- RhZr2Pt [P4/mmm, No. 123]: ML-r²SCAN reflectance at 633 nm 61.9 %
- Hf2GaNi3P6Ru6 [P-3m1, No. 164]: ML-r²SCAN reflectance at 633 nm 50.9 %
- InFeNiBi2Te [Imm2, No. 44]: ML-r²SCAN reflectance at 633 nm 54.2 %
- Mg2Zn21InSi4Pt6 [Pmc21, No. 26]: ML-r²SCAN reflectance at 633 nm 62.4 %